A fitted model's guesses for known or invented materials:

Formula; Functional; Remark; Electron barrier from the first layer into the second [eV]
InAs/InxGa1−xSb (x = 0.125) interface grown on GaAs(001); ML-HSE06 with spin–orbit coupling; this method failed a lab check; 0.69
MgS/CdxMg1−xS (x = 0.25) interface grown on MgS(001); ML-HSE06 with spin–orbit coupling; this method failed a lab check; -0.53
Ge1−xSnx (x = 0.125)/Si1−xGex (x = 0.1875) interface grown on Ge(001); ML-HSE06 with spin–orbit coupling; this method failed a lab check; -0.56
Si1−xGex (x = 0.90625)/Al interface grown on Al0.25Ga0.75As(110); ML-HSE06 with spin–orbit coupling; this method failed a lab check; -0.06
InxGa1−xAs (x = 0.5)/AlxGa1−xP (x = 0.9375) interface grown on GaAs(001); ML-HSE06 with spin–orbit coupling; this method failed a lab check; 0.07
Ge/Si0.71875Ge0.28125 on In0.625Ga0.375P(001); ML-HSE06 with spin–orbit coupling; this method failed a lab check; -0.40
AlAs1−xPx (x = 0.4375)/ZnSe1−xTex (x = 0.0625) interface grown on GaAs(110); ML-HSE06 with spin–orbit coupling; this method failed a lab check; -0.03
InxAl1−xP (x = 0.3125)/ZnSe interface grown on AlAs(001); ML-HSE06 with spin–orbit coupling; this method failed a lab check; 0.03
In0.1875Al0.125Ga0.6875As0.6875P0.3125/MgS interface grown on GaAs(110); ML-HSE06 with spin–orbit coupling; this method failed a lab check; 0.42
In0.9375Ga0.0625As0.9375Sb0.0625/In0.1875Al0.25Ga0.5625As0.3125Sb0.6875 interface grown on InP(001); ML-HSE06 with spin–orbit coupling; this method failed a lab check; 0.94
ZnxCd1−xSe (x = 0.6875)/Zn0.125Mg0.875S0.3125Se0.6875 interface grown on AlAs(001); ML-HSE06 with spin–orbit coupling; this method failed a lab check; 0.67
Al0.8125Ga0.1875As0.25Sb0.75/AlAs1−xPx (x = 0.3125) interface grown on AlSb(001); ML-HSE06 with spin–orbit coupling; this method failed a lab check; -0.66
InxAl1−xP (x = 0.625)/AlAs1−xPx (x = 0.1875) interface grown on GaAs(001); ML-HSE06 with spin–orbit coupling; this method failed a lab check; -0.23
InxAl1−xP (x = 0.375)/ZnSe1−xTex (x = 0.3125) interface grown on Zn0.75Cd0.25Se(001); ML-HSE06 with spin–orbit coupling; this method failed a lab check; 0.11
AlP0.3125Sb0.6875/ZnSe on InP(001); ML-HSE06 with spin–orbit coupling; this method failed a lab check; -0.36
HgO/AlxGa1−xN (x = 0.625) interface grown on ZnO(10−10); ML-HSE06 with spin–orbit coupling; this method failed a lab check; 1.55
AlN/InxGa1−xN (x = 0.0625) interface grown on AlN(0001); ML-HSE06 with spin–orbit coupling; this method failed a lab check; -1.58
InxAl1−xAs (x = 0.9375)/MgS0.5Se0.25Te0.25 interface grown on InP(110); ML-HSE06 with spin–orbit coupling; this method failed a lab check; 1.11
Al0.0625Ga0.9375As0.5625Sb0.4375/In0.0625Al0.6875Ga0.25As interface grown on GaAs(001); ML-HSE06 with spin–orbit coupling; this method failed a lab check; 0.04
GaAs0.6875P0.3125/Al0.4375Ga0.5625As0.75P0.25 on GaAs(001); ML-HSE06 with spin–orbit coupling; this method failed a lab check; 0.09
In0.625Ga0.375As0.625Sb0.375/GaSb on GaSb(110); ML-HSE06 with spin–orbit coupling; this method failed a lab check; 0.71
Hg0.3125Mg0.6875Se0.75Te0.25/MgSe on InP(001); ML-HSE06 with spin–orbit coupling; this method failed a lab check; 0.93
InAs/In0.25Al0.625Ga0.125As0.375Sb0.625 on AlSb(001); ML-HSE06 with spin–orbit coupling; this method failed a lab check; 1.09
In0.625Al0.1875Ga0.1875P/Si1−xGex (x = 0.1875) interface grown on GaAs(110); ML-HSE06 with spin–orbit coupling; this method failed a lab check; -0.48